AuAg2Ga2 (I4/mmm) | ML-r²SCAN | imaginary dielectric function ε$_{2}$ (interband only) at 1.5 eV: 29.5